Machine-learning estimates (not calculations):

Crystal; Symmetry; System; Theory; Remark; Result
NbVCr7Sb7Ru7O46; Cm; -; ML-HSE06; -; ion-clamped dielectric constant 6.0
AuZn2F5; No. 15; -; ML-r²SCAN; -; total (electronic + ionic) dielectric constant 8
AsPO4; No. 141; As vacancy diffusion, ion charge: 3, path: the easiest; ML-r2SCAN on a learned potential's paths; -; diffusion energy barrier 1.6 eV
(010) CrHg3O4S2 surface; No. 14; -; ML-r²SCAN; -; ionization potential 6.4 eV
P4/mmm TiAl(110) on Fm-3m RbCl(110), fit 3; -; -; ML-r2SCAN+rVV10; this method failed a lab check; ideal work of separation (W_sep) 0.5 J m⁻²
Ce2LiRbS4; No. 63; T/K = 300; ML-r2SCAN+rVV10; -; monoisotopic lattice thermal conductivity 2.7 W/m·K
Tc in Ir at 800 K; -; -; ML-r²SCAN; -; grain-boundary segregation free energy ΔG_seg -0.1 eV
non-crystalline Si0.78La0.22O1.89; -; -; ML-r²SCAN; a learned potential made the glass; predicted electronic band gap taking tail states into account 4.5 eV
Mn2GaV3O8; Pma2; -; ML-r2SCAN+U; -; effective mass of a hole (m*h) 7 m0
Pd3B/AlN (0001) metal-semiconductor junction; -; -; ML-r²SCAN; -; areal energy density of the interface 1.9 J m⁻²
AlCP3; No. 62; T/K = 300; ML-r²SCAN; -; monoisotopic lattice thermal conductivity 20 W/m·K
VMnSe3F; No. 8; -; ML-r²SCAN; -; bulk modulus B0 36 GPa
double-layer CaPSe3; -; -; ML-r2SCAN+rVV10; this method failed a lab check; work of adhesion (Wad) 0.21 J m⁻²
monolayer BiOBr on TiS2; -; -; ML-r2SCAN+rVV10 with HSE06 band edges; this method failed a lab check; n-type barrier height 1.1 eV
La2SiO4Se; No. 57; T/K = 300; ML-r²SCAN; -; monoisotopic lattice thermal conductivity 2.2 W/m·K
non-crystalline Y0.68Si0.22Al0.1O1.61; -; -; ML-r²SCAN; a learned potential made the glass; form. energy -3.5 eV per atom